Approximate values: calculated results with some random noise added.

For the Pna2_1 MgSiN2(010)/I-42d CuInSe2(101) interface, approximate r²SCAN+rVV10 with HSE06 band edges gives the conduction band offset of MgSiN2 with respect to CuInSe2 as about 3.34 eV.
Result for the Pm-3m ScF3(110)/P2_1/m ZrS3(001) interface, approximate r²SCAN+rVV10 with HSE06 band edges level, conduction band offset of ScF3 with respect to ZrS3: about 0.39 eV.
In the case of the I4/mmm SrO2(001)/I4/mmm Ba2PbO4(001) interface, the conduction band offset of SrO2 with respect to Ba2PbO4 from approximate r²SCAN+rVV10 with HSE06 band edges is about 2.03 eV.
The entry for Fm-3m ZrO2(110) on Pnnm OsP2(010) records the approximate r²SCAN+rVV10 with HSE06 band edges conduction band offset of ZrO2 with respect to OsP2 as 1.12 eV.
If approximate r²SCAN+rVV10 with HSE06 band edges is used for the F-43m GaN(110)/Pnnm RuSb2(110) interface, the resulting conduction band offset of GaN with respect to RuSb2 is 1.48 eV.
